Machine-learning estimates, not calculations

[surrogate r²SCAN+rVV10] bcc Mo (100)/tetragonal ZrS (001): ideal work of separation = 2.6 J/m2
[surrogate r²SCAN+rVV10] cubic YB6 (111)/cubic K2PdCl6 (111) (remark: this method failed a lab check: work of separation): ideal work of separation = 0.9 J/m2
[surrogate r²SCAN+rVV10] rutile IrO2 (110)/orthorhombic BaPd (111): ideal work of separation = 2.6 J/m2
[surrogate r²SCAN+rVV10] Pm-3m AuZn(110) on C2/m Nb2Se(100): ideal work of separation = 1.9 J/m2
[surrogate r²SCAN+rVV10] tetragonal ZrS (001)/NaTl-type LiGa (111): ideal work of separation = 0.8 J/m2
[surrogate r²SCAN+rVV10] C2/c MgGeO3(11-1) on Cmce FeSi2(110): ideal work of separation = 1.5 J/m2
[surrogate r²SCAN+rVV10] tetragonal Hf2Ge (112)/orthorhombic Cu3Ge (100): ideal work of separation = 3.2 J/m2
[surrogate r²SCAN+rVV10] delafossite PtCoO2 (01-12)/body-centered tetragonal In (110): ideal work of separation = 1.6 J/m2
[surrogate r²SCAN+rVV10] hexagonal Pt2Ge (11-21)/monoclinic Nb2O5 (100) (remark: this method failed a lab check: work of separation): ideal work of separation = 1 J/m2
[surrogate r²SCAN+rVV10] CoAl(110) on B-ended TiB2(0001) (aluminium diboride structure) (remark: this method has passed no lab check, and failed one on pairs that react): ideal work of separation = 4.6 J/m2
[surrogate r²SCAN+rVV10] cubic Ge (111)/cubic LiCl (100): ideal work of separation = 0.3 J/m2
[surrogate r²SCAN+rVV10] cubic YZn (100)/cubic Ca3BiN (110) (remark: this method failed a lab check: work of separation): ideal work of separation = 1.3 J/m2